Compound, Space group, Theory, Valence-band spin-splitting energy [meV]
KNaSe, Pnma, ML-r2SCAN+SOC, 0.0
HgZnTe2, R3m, ML-r2SCAN+SOC, 0.0
C₁₂H₁₄N₄O₄, Amm2, ML-r2SCAN+SOC, 0.0
NbCsN₂, Fd-3m, ML-r2SCAN+SOC, 0.0
PaCaRb₂S₄, Pnnm, ML-r2SCAN+SOC, 0.0
AgCr₂Lu₇K₂₁F₄₉, Imm2, ML-r2SCAN+SOC, 0.1
Sr8Y6OF32, R-3, ML-r2SCAN+SOC, 0.0
Hg3ZrTe2F6, P-3m1, ML-r2SCAN+SOC, 0.0
Ga₂SrSe₄, Cccm, ML-r2SCAN+SOC, 0.0
AuDyO₂F₄, P-6m2, ML-r2SCAN+SOC, 5.4
C18H24As2O10Se2, P-1, ML-r2SCAN+SOC, 0.0
P₂Pd₃Se₆S₂, P312, ML-r2SCAN+SOC, 8.1
Sn₂AlRbF₈, P-1, ML-r2SCAN+SOC, 0.0
NaLaSiS4, P21, ML-r2SCAN+SOC, 4.3
TiZr₂₆O₅₄, Fm-3m, ML-r2SCAN+SOC, 0.0
CuIn2Al2F15, R-3c, ML-r2SCAN+SOC, 0.0
MgH₉C₁₀S₃ClO₃, P2₁, ML-r2SCAN+SOC, 0.0
C₁₁H₁₀N₂O₂Bi₂, P-1, ML-r2SCAN+SOC, 0.0
YInN₂, Fd-3m, ML-r2SCAN+SOC, 0.0
Ca₂Ba₂Sb₂Se, I4/mmm, ML-r2SCAN+SOC, 0.0
CdPb₂O₂I₂, C2/m, ML-r2SCAN+SOC, 0.0
BaSO₃, Ama2, ML-r2SCAN+SOC, 0.0
PbBa₇O₈, R3m, ML-r2SCAN+SOC, 0.6
Ti₂O₇Te, Pmn2₁, ML-r2SCAN+SOC, 0.0
MgHg(SO4)2, C2/m, ML-r2SCAN+SOC, 0.0
Pb₃V₂O₄F₅, P4₃2₁2, ML-r2SCAN+SOC, 1.4
WScN₃, P2₁/m, ML-r2SCAN+SOC, 0.0
C₂Cs₉N₅O₇, P-1, ML-r2SCAN+SOC, 0.0
Gd₂Ca₄Te₂S₅, P4/mbm, ML-r2SCAN+SOC, 0.0
Ge₃₀H₃₈S₁₂, P-1, ML-r2SCAN+SOC, 0.0
Tb2CoAlO6, R3, ML-r2SCAN+SOC, 13.9
Cs₂TaO₂F₅, P1, ML-r2SCAN+SOC, 0.6